Machine-learning estimates, not calculations

## c-In2O3, Zn-on-In substitution as a nearest neighbour of a single Sc atom replacing In
ML-estimated HSE06 results
remark: shallow levels aren't counted
position of the +1/0 level above the VBM: 0.72 eV

## Si in Fd-3m, Au_Si + V_Si complex [-1], diamond-cubic
estimated r2SCAN results
migration barrier: 1.41 eV

## 3C-SiC, -1 state of the Re_Si–V_Si complex
estimated HSE06 results
migration barrier: 4.47 eV

## wurtzite AlN, La on the Al sublattice as a nearest neighbour of substitutional Na on the Al site
surrogate HSE06 results
pair binding energy at total charge +2: 0.44 eV

## polar orthorhombic HfO2, nearest-neighbor pair of a Mo atom occupying a Hf site and La at a Hf site
ML-predicted HSE06 results
binding energy of the +1 complex: 0.56 eV

## θ-Al2O3, manganese interstitial beside a fluorine atom occupying an oxygen site
estimated HSE06 results
pair binding energy at total charge +2: -0.48 eV

## wurtzite GaN, Re in interstitial configuration with charge +2
ML-estimated r2SCAN results
long-range migration barrier: 1.41 eV

## crystalline InGaZnO4, with Ga and Zn ordered in rows, one Zn atom in place of a host Ga atom and La substituting for In side by side
surrogate HSE06 results
remark: shallow levels aren't counted
E_C − ε(+1/0): 2.76 eV

## β-Si3N4, nearest-neighbor pair of silicon replacing a nitrogen atom and a S_N substitution
estimated HSE06 results
remark: shallow levels aren't counted
transition level above valence band (+2/0): 2.59 eV

## zinc-blende GaP in F-43m, one Mg atom in place of a host Ga atom directly beside O at a site normally held by P
ML-estimated HSE06 results
reaction energy gain for Mg_Ga(-1) + O_P(0) → Mg_Ga–O_P(-1): 0.93 eV

## β-Ga2O3 in C2/m, complex of N substituting for O and Sn substituting for Ga
surrogate HSE06 results
binding energy (Fermi level at mid-gap): 0.38 eV

## α-quartz SiO2, substitutional Lu on the Si sublattice next to interstitial Li
surrogate HSE06 results
binding energy (positive if they attract) (Lu_Si(-1) + Li_i(-1) → Lu_Si–Li_i(-2)): 0.12 eV

## monoclinic ZrO2, Zn occupying one Zr site next to substitutional N on the O site
ML-predicted HSE06 results
binding energy of the complex formed via N_O(-1) + Zn_Zr(-2) → N_O–Zn_Zr(-3): -0.44 eV

## quartz-type GeO2, Fe substituting for Ge paired with a Cu atom at an interstitial site
ML-predicted HSE06 results
remark: shallow levels aren't counted
(0/-2) level measured from the valence band maximum: 5.31 eV